Properties predicted by machine learning for real and hypothetical materials

With ML-r2SCAN+rVV10, we obtain for Ca3CdTe4 (space group Cmmm) (remark: without LO-TO splitting) a highest zone-center phonon of 204 cm⁻¹. With ML-r2SCAN+rVV10, we obtain for CuGa2AsSe2 (space group I-4m2) (remark: without LO-TO splitting) a highest zone-center phonon of 273 cm⁻¹. With ML-DFT (r2SCAN), we obtain for Ra5Bi2O2 (space group P4/mmm) (remark: without LO-TO splitting) a highest zone-center phonon of 296 cm⁻¹. Calculations on Hf2S12Se5VZr2 (space group P-42m) with ML-r2SCANh (remark: without LO-TO splitting) yield a highest zone-center phonon of 443 cm⁻¹. Calculations on As8PSn7Te7 (space group Cm) with ML-r2SCAN+rVV10 (remark: without LO-TO splitting) yield a highest zone-center phonon of 277 cm⁻¹. With ML-r2SCAN+U, we obtain for BaCr2RuO6 (space group Cmcm) (remark: without LO-TO splitting) a highest zone-center phonon of 687 cm⁻¹. With ML-DFT (r2SCAN), we obtain for AcBiO4 (space group I41/a) (remark: without LO-TO splitting) a highest zone-center phonon of 619 cm⁻¹. Calculations on Ba3CuTaNbO9 (space group P3m1) with ML-DFT (r2SCAN) (remark: without LO-TO splitting) yield a highest zone-center phonon of 830 cm⁻¹. With ML-r2SCANh, we obtain for Ca3HgO12Ti4 (space group P4_22_12) (remark: without LO-TO splitting) a highest zone-center phonon of 836 cm⁻¹. With ML-r2SCAN+rVV10, we obtain for RbAtBr2 (space group R-3m) (remark: without LO-TO splitting) a highest zone-center phonon of 170 cm⁻¹. With ML-DFT (r2SCAN), we obtain for Ca2CuPtO6 (space group P21/c) (remark: without LO-TO splitting) a highest zone-center phonon of 631 cm⁻¹. Calculations on CaMnMoO6 (space group C2/m) with ML-r2SCAN+U (remark: without LO-TO splitting) yield a highest zone-center phonon of 807 cm⁻¹.